# Estimates from a network trained on simulations for materials that may not exist (not calculations)

ML-r2SCAN+rVV10 with HSE06 band edges run on monolayer InSe on Ru(11-20) (remark: this method failed a lab check) finished: Schottky barrier Φ_n = 1.03 eV
ML-r2SCAN+rVV10 with HSE06 band edges run on AuIn2(111)/ML SnS contact (remark: this method failed a lab check) finished: Schottky barrier Φ_n = 0.83 eV
ML-r2SCAN+rVV10 with HSE06 band edges run on monolayer SnSe on Ca2N (remark: this method failed a lab check) finished: Schottky barrier Φ_n = 0.65 eV
ML-r2SCAN+rVV10 with HSE06 band edges run on Al(110)/ML SnS2 contact (remark: this method failed a lab check) finished: Schottky barrier Φ_n = 0.89 eV
ML-r2SCAN+rVV10 with HSE06 band edges run on monolayer arsenene on Au(100) (remark: this method failed a lab check) finished: Schottky barrier Φ_n = 0.73 eV
ML-r2SCAN+rVV10 with HSE06 band edges run on HfTe2/ML α-In2Se3 (tetrahedral In down) contact (remark: this method failed a lab check) finished: Schottky barrier Φ_n = 0.91 eV
ML-r2SCAN+rVV10 with HSE06 band edges run on Ta2Se/ML MoSSe (Se side down) contact (remark: this method failed a lab check) finished: Schottky barrier Φ_n = 0.41 eV
ML-r2SCAN+rVV10 with HSE06 band edges run on Mg(0001)/ML Bi2Se3 contact (remark: this method failed a lab check) finished: Schottky barrier Φ_n = -0.87 eV
ML-r2SCAN+rVV10 with HSE06 band edges run on IrTe2/ML WSi2N4 contact (remark: this method failed a lab check) finished: Schottky barrier Φ_n = 1.99 eV
ML-r2SCAN+rVV10 with HSE06 band edges run on Cd(10-10)/ML TiS3 contact (remark: this method failed a lab check) finished: Schottky barrier Φ_n = 0.17 eV
ML-r2SCAN+rVV10 with HSE06 band edges run on Mg(0001)/ML MoSe2 contact (remark: this method failed a lab check) finished: Schottky barrier Φ_n = 0.54 eV
ML-r2SCAN+rVV10 with HSE06 band edges run on Pd(110)/ML InSe contact (remark: this method failed a lab check) finished: Schottky barrier Φ_n = 0.66 eV
ML-r2SCAN+rVV10 with HSE06 band edges run on NiSi2(111)/ML arsenene contact (remark: this method failed a lab check) finished: Schottky barrier Φ_n = 0.75 eV
ML-r2SCAN+rVV10 with HSE06 band edges run on graphite/ML PdSe2 contact (remark: this method failed a lab check) finished: Schottky barrier Φ_n = 0.99 eV
ML-r2SCAN+rVV10 with HSE06 band edges run on Ir(100)/ML BiOI contact (remark: this method failed a lab check) finished: Schottky barrier Φ_n = -0.34 eV
ML-r2SCAN+rVV10 with HSE06 band edges run on Pd(110)/ML MoSi2N4 contact (remark: this method failed a lab check) finished: Schottky barrier Φ_n = 0.45 eV